Machine-learning estimates, not calculations

| formula | symmetry | case | functional | remark | result |
|---|---|---|---|---|---|
| 4H-SiC | P63mc | Fe interstitial as a nearest neighbour of N on the C sublattice | surrogate HSE06 | shallow levels aren't counted | transition level for +2/+1 relative to the VBM 1.41 eV |
| BN | F-43m | Re substituting for B paired with Mg occupying one B site at nearest-neighbour distance | ML-estimated HSE06 | shallow levels aren't counted | (-1/-2) level measured from the valence band maximum 5.67 eV |